Surrogate-model predictions

Formula; Symmetry; System; Theory; Migration barrier [eV]
SiC; P63mc; Cr migration by the vacancy mechanism, 4H, on C's site, paired with a vacancy of C, charge -2; ML-r²SCAN; 4.02